Values estimated by a neural network:

formula; functional; remark; barrier height ΦBn [eV]
Mo8P5 on an AlN (0001) substrate; ML-r2SCAN with HSE06 band edges; this method failed a lab check; 2.27
GdSi on a β-Ga2O3 (-201) substrate; ML-r2SCAN with HSE06 band edges; "this method failed a lab check; 4f levels left out"; -0.26
TiRe on a ZnTe (001) substrate; ML-r2SCAN with HSE06 band edges; this method failed a lab check; 1.31
BaSi on a GaN (0001) substrate; ML-r2SCAN with HSE06 band edges; this method failed a lab check; 0.35
TaRh3 on an InGaAs2 (110) substrate; ML-r2SCAN with HSE06 band edges; this method failed a lab check; -0.03
PdH on a ZnTe (001) substrate; ML-r2SCAN with HSE06 band edges; this method failed a lab check; 1.15
Y5Ge3 on a 4H-SiC (0001) substrate; ML-r2SCAN with HSE06 band edges; this method failed a lab check; 1.05
WSi2 on N-terminated diamond(001); ML-r2SCAN with HSE06 band edges; this method failed a lab check; 3.20